Calculated results with some random noise added

Formula	System	Method	Result
wurtzite GaN	N interstitial beside Al on the Ga site	approximate HSE06	ε(+1/0) referenced to the valence band edge 1.95 eV
beta-Ga2O3	carbon in place of one oxygen atom	approximate HSE06	+4/0 ionization level above the VBM 2.55 eV
wurtzite AlN	N_i-N_i complex	approximate HSE06	thermodynamic charge transition level (0/-1) from the valence band 2.95 eV
polar orthorhombic HfO2	first-neighbour pair formed by Al substituting for Hf and a single Ti atom replacing Hf	approximate HSE06	energy of the -1/-2 transition above the valence band top 4.06 eV